Estimates for ideal, clean interfaces

| Crystal | Theory | Remark | Interfacial work of separation [J m-2] |
|---|---|---|---|
| SiO2(001) [P41212] on a Bi2MgO6(100) [P42/mnm] substrate | surrogate r2SCAN+rVV10 | - | 2 |
| Fm-3m Co(111) on P6422 TaSi2(0001) | surrogate r2SCAN+rVV10 | - | 4.52 |
| VRh3(100) [Pm-3m] on an YTaO4(001) [P2/c] substrate | surrogate r2SCAN+rVV10 | this method failed a lab check: work of separation | 2.4 |
| Fm-3m Rh(111) on F-43m ZnSe(110) | surrogate r2SCAN+rVV10 | this method failed a lab check: work of separation | 1.69 |
| ZrGe(001) [Pnma] on a Cr(100) [Im-3m] substrate | surrogate r2SCAN+rVV10 | - | 2.43 |
| NbAs(103) [I41md] on a HoRh(110) [Pm-3m] substrate | surrogate r2SCAN+rVV10 | - | 2.58 |
| Ca(111)/ZrN(001) interface | surrogate r2SCAN+rVV10 | this method has passed no lab check, and failed one on pairs that react | 1.37 |
| Pm-3m CsBr(110) on P21/m TiS3(10-1) | surrogate r2SCAN+rVV10 | - | 0.28 |